ML estimates for possibly hypothetical materials (not calculations):

With ML-r2SCAN meta-GGA, we obtain for Au in the Cu matrix (T = 550 K) a ΔG_seg (bulk → GB) of -0.33 eV.
With ML-r2SCAN meta-GGA, we obtain for Hf3N4 (hafnium(IV) nitride) [C2/m] a low-frequency dielectric constant of 41.5.